These calculated values have been blurred a little, so none is exact

| Compound | System | Method | Remark | Charge-state transition level (+3/+5) referenced to the VBM [eV] |
|---|---|---|---|---|
| monoclinic hafnium dioxide | Lu–C defect pair (LuHf–CO) | approximate HSE06 | the host may rearrange around C_O–Lu_Hf(+5); C_O–Lu_Hf(+5) may not be converged | 2.77 |